Estimated by a model fitted to DFT

TaMoN(001) [P4/nmm]/Sb2Te(0001) [P-3m1] interface
functional: estimated r2SCAN+rVV10
work of separation: 0.8 J/m²